Properties predicted by machine learning for possibly hypothetical materials:

ML-r²SCAN+rVV10 run on amorphous Sn46Te35Mg10In9 oxide (remark: a learned potential made the glass) finished: ρ = 5.90 g/cm3
ML-r²SCAN+rVV10 run on amorphous Ti43Ca24Zr18Ta15 oxide (remark: a learned potential made the glass) finished: ρ = 4.79 g/cm3